Estimated by a model fitted to DFT

{"formula": "hexagonal GaN", "case": "N interstitial complexed with Be at an interstitial site (N_i–Be_i)", "xc": "ML-HSE06", "Eb (neutral defects, energy cost of separating the pair) [eV]": 3.25}
{"formula": "diamond cubic Si", "sg": "Fd-3m", "case": "Ag on Si's site next to Al on Si's site", "xc": "ML-predicted HSE06", "Eb ((Ag_Si–Al_Si) (q = +1) from Ag_Si (q = +1) + Al_Si (q = -1) + h⁺, energy cost of separating the pair) [eV]": 1.32}
{"formula": "tetragonal ZrO2", "sg": "P4_2/nmc", "case": "diffusion of O-site S via O vacancies, 2+ charge state", "xc": "estimated r2SCAN", "migration barrier [eV]": 1.56}
{"formula": "alpha-Al2O3", "sg": "R-3c", "case": "Mn at an interstitial site complexed with a substitutional Zr impurity at the Al site (Mn_i–Zr_Al)", "xc": "ML-predicted HSE06", "remark": "shallow levels aren't counted", "(+5/+4) charge transition level above the VBM [eV]": 0.25}
{"formula": "baddeleyite-type HfO2", "case": "substitutional Sr impurity at the Hf site complexed with a substitutional Mo impurity at the Hf site (SrHf–MoHf)", "xc": "surrogate HSE06", "Eb ((Mo_Hf–Sr_Hf) (q = -1) from Mo_Hf (q = +1) + Sr_Hf (q = -2), energy cost of separating the pair) [eV]": 0.69}
{"formula": "β-Ga2O3", "case": "substitutional N impurity at the O site complexed with a substitutional Al impurity at the Ga site (NO–AlGa)", "xc": "surrogate HSE06", "Eb (Fermi energy at the conduction band edge, energy cost of separating the pair) [eV]": -0.24}
{"formula": "rutile GeO2", "sg": "P4_2/mnm", "case": "Cu at an interstitial site complexed with a substitutional Mo impurity at the Ge site (Cu_i–Mo_Ge)", "xc": "estimated HSE06", "remark": "shallow levels aren't counted", "(+2/+1) charge transition level above the VBM [eV]": 2.42}
{"formula": "cubic GaAs", "case": "substitutional Na impurity at the Ga site complexed with a substitutional C impurity at the As site (NaGa–CAs)", "xc": "estimated HSE06", "Eb (Fermi energy at the valence band edge, energy cost of separating the pair) [eV]": 0.5}
{"formula": "zincblende BAs", "sg": "F-43m", "case": "diffusion of interstitial Pd, neutral charge state", "xc": "estimated r2SCAN", "migration barrier [eV]": 1.24}
{"formula": "2H-WS2", "sg": "P63/mmc", "case": "Si on W's site next to a vacancy of W", "xc": "ML-predicted HSE06", "Eb (neutral defects, energy cost of separating the pair) [eV]": 0.88}
{"formula": "wurtzite AlN", "case": "substitutional W impurity at the Al site complexed with a substitutional As impurity at the N site (WAl–AsN)", "xc": "estimated HSE06", "remark": "shallow levels aren't counted", "(+1/0) charge transition level above the VBM [eV]": 3.85}
{"formula": "SrTiO3", "sg": "I4/mcm", "case": "As migration by the interstitial mechanism, tetragonal, charge +3", "xc": "estimated r2SCAN", "migration barrier [eV]": 1.09}
{"formula": "InGaZnO4", "sg": "P2/m", "case": "substitutional W impurity at the In site complexed with a substitutional B impurity at the In site (WIn–BIn), an ordered alloy", "xc": "ML-predicted HSE06", "Eb (neutral defects, energy cost of separating the pair) [eV]": 0.32}
{"formula": "ZrSiO4", "sg": "I4_1/amd", "case": "substitutional Li impurity at the Zr site complexed with a substitutional Al impurity at the Si site (LiZr–AlSi)", "xc": "surrogate HSE06", "remark": "shallow levels aren't counted", "(-2/-3) charge transition level below the CBM [eV]": 4.42}
{"formula": "beta-Si3N4", "case": "Cr at an interstitial site complexed with a substitutional P impurity at the Si site (Cr_i–P_Si)", "xc": "ML-HSE06", "Eb ((P_Si–Cr_i) (q = -2) from P_Si (q = -1) + Cr_i (q = -1), energy cost of separating the pair) [eV]": 2.64}
{"formula": "cuprite Cu2O", "case": "H at an interstitial site complexed with a substitutional Ta impurity at the Cu site (H_i–Ta_Cu)", "xc": "ML-HSE06", "remark": "shallow levels aren't counted", "(+2/+1) charge transition level below the CBM [eV]": 1.92}
{"formula": "GaSb-I", "case": "N at an interstitial site complexed with a substitutional Se impurity at the Sb site (N_i–Se_Sb)", "xc": "estimated HSE06", "Eb (Fermi energy at mid-gap, energy cost of separating the pair) [eV]": 0.71}
{"formula": "bixbyite In2O3", "sg": "Ia-3", "case": "diffusion of In-site Sr via In vacancies, 4- charge state", "xc": "surrogate r2SCAN", "migration barrier [eV]": 2.34}
{"formula": "cubic CeO2", "case": "substitutional Sn impurity at the Ce site complexed with a substitutional Si impurity at the O site (SnCe–SiO)", "xc": "surrogate HSE06", "Eb ((Si_O–Sn_Ce) (q = +2) from Si_O (q = +2) + Sn_Ce (q = 0), energy cost of separating the pair) [eV]": 1.73}
{"formula": "hexagonal La2O3", "sg": "P-3m1", "case": "diffusion of interstitial S, neutral charge state", "xc": "ML-estimated HSE06", "migration barrier [eV]": 1.01}
{"formula": "diamond-cubic Ge", "case": "N on a lattice site complexed with Au on a lattice site (NGe–AuGe)", "xc": "ML-estimated HSE06", "Eb ((Au_Ge–N_Ge) (q = 0) from Au_Ge (q = -1) + N_Ge (q = +1), energy cost of separating the pair) [eV]": 1.33}
{"formula": "Si2N2O", "sg": "Cmc2_1", "case": "Li at an interstitial site complexed with the Si vacancy (Li_i–V_Si)", "xc": "ML-estimated HSE06", "Eb (neutral defects, energy cost of separating the pair) [eV]": 5.56}
{"formula": "zincblende GaP", "sg": "F-43m", "case": "diffusion of interstitial Ag, 2+ charge state", "xc": "ML-estimated r2SCAN", "migration barrier [eV]": 0.55}
{"formula": "alpha-quartz SiO2", "sg": "P3_221", "case": "substitutional Fe impurity at the Si site complexed with a substitutional As impurity at the O site (FeSi–AsO)", "xc": "ML-predicted HSE06", "Eb ((As_O–Fe_Si) (q = +2) from As_O (q = +1) + Fe_Si (q = +1), energy cost of separating the pair) [eV]": 3.32}
{"formula": "4H-SiC", "sg": "P6_3mc", "case": "Si vacancy complexed with a substitutional Au impurity at the C site (VSi–AuC)", "xc": "ML-HSE06", "remark": "shallow levels aren't counted", "(-2/-3) charge transition level above the VBM [eV]": 2.86}
{"formula": "C", "sg": "Fd-3m", "case": "interstitial C next to interstitial O", "xc": "estimated HSE06", "Eb ((C_i–O_i) (q = 0) from C_i (q = 0) + O_i (q = 0), energy cost of separating the pair) [eV]": 3.45}
{"formula": "2H-WSe2", "case": "substitutional Zr impurity at the W site complexed with a substitutional Ta impurity at the W site (ZrW–TaW)", "xc": "ML-HSE06", "Eb ((Ta_W–Zr_W) (q = -3) from Ta_W (q = -1) + Zr_W (q = -2), energy cost of separating the pair) [eV]": -0.97}
{"formula": "alpha-CaF2", "case": "Na at an interstitial site complexed with a substitutional Hf impurity at the Ca site (Na_i–Hf_Ca)", "xc": "ML-predicted HSE06", "Eb (neutral defects, energy cost of separating the pair) [eV]": 1.12}
{"formula": "CuAu-I ordered InGaAs2", "sg": "P-4m2", "case": "substitutional S impurity at the As site complexed with a substitutional Ag impurity at the Ga site (SAs–AgGa), an ordered alloy", "xc": "ML-HSE06", "Eb (neutral defects, energy cost of separating the pair) [eV]": 1.22}
{"formula": "wurtzite BeO", "sg": "P6_3mc", "case": "substitutional N impurity at the O site complexed with a substitutional In impurity at the Be site (NO–InBe)", "xc": "surrogate HSE06", "remark": "shallow levels aren't counted", "(0/-2) charge transition level below the CBM [eV]": 1.26}
{"formula": "MgO", "sg": "Fm-3m", "case": "Al on Mg's site next to La on Mg's site", "xc": "surrogate HSE06", "Eb ((Al_Mg–La_Mg) (q = +2) from Al_Mg (q = +1) + La_Mg (q = +1), energy cost of separating the pair) [eV]": -0.34}
{"formula": "CdTe", "sg": "F-43m", "case": "W migration by the interstitial mechanism, zinc-blende, charge +6", "xc": "surrogate r2SCAN", "migration barrier [eV]": 1.72}